ML-r²SCAN predicts that Na2H7P3O9 (P-1, no. 2) has a compression modulus of 22 GPa. ML-r²SCAN+rVV10 gives KP4O6I (P6/mmm, no. 191) a compression modulus of 41 GPa. ML-r²SCAN gives VSm3O7 (P2_1/c, no. 14) a compression modulus of 114 GPa. ML-GGA-PBEsol gives Sr5Zn2Sn (I4/mcm) a compression modulus of 25 GPa. ML-r²SCAN predicts that PtRb4Si2O7 (P-1, no. 2) has a compression modulus of 37 GPa. ML-r²SCAN predicts that Ca2AlTiSi2O9F (P-1) has a compression modulus of 138 GPa. ML-r²SCAN+rVV10 gives MnSrBaTe3 (Cmcm, no. 63) a compression modulus of 31 GPa. ML-r²SCAN predicts that ordered Hg0.75Zn0.25S (Pmn2_1, no. 31) has a compression modulus of 62 GPa. ML-r²SCAN predicts that ZnPtNb2 (Pmmm, no. 47) has a compression modulus of 196 GPa. ML-r²SCAN+rVV10 gives FePo (P4/mnc) a compression modulus of 24 GPa. ML-r²SCAN predicts that Ca2Al2O5 (Fmmm) has a compression modulus of 143 GPa. ML-r²SCAN predicts that MgNi7 (P-6m2, no. 187) has a compression modulus of 182 GPa.